| crystal | symmetry | case | theory | remark | result |
|---|---|---|---|---|---|
| (110)-oriented tetragonal Li-Co-Pt compound LiCoPt2 surface | P4/mmm | - | ML-DFT-r2SCAN | - | surface energy per unit area 1.64 J m⁻² |
| triclinic K2Y8AlGeAu8 | P1 | - | ML-DFT-r2SCAN | - | shear modulus of elasticity 19.0 GPa |
| rhombohedral cesium lithium tantalum oxide (CsLi6TaO6) | R-3m | - | ML-DFT-r2SCAN | - | ion-clamped dielectric constant 3.33 |
| triclinic aluminum rhodium zirconium oxide (AlRhZrO5) | P-1 | - | ML-DFT-r2SCAN | - | K_0 193 GPa |
| CaZr(SbO4)2 | C2/m | - | ML-DFT-HSE06 | - | estimated band-gap energy 3.79 eV |
| hexagonal dysprosium indium telluride (Dy2InTe) | P6_3/mmc | - | ML-DFT-r2SCAN | - | bulk resistivity at room temperature 47 μΩ·cm |
| rhombohedral nickel tin fluoride (NiSnF6) | R-3 | - | ML-PBEsol+U | without LO-TO splitting | highest-frequency Γ mode without LO–TO splitting 600 cm⁻¹ |
| monoclinic Sc-Ru-Al compound ScRuAl2 | P2_1/m | neutral aluminum-site vacancy, in the aluminum-rich limit | ML-r2SCAN+rVV10 | - | defect formation energy 2.47 eV |